{"formula": "Ni2Ge3Pd2Au", "sg": "P4/mmm", "xc": "ML-r2SCAN", "shear elastic modulus [GPa]": 35.0}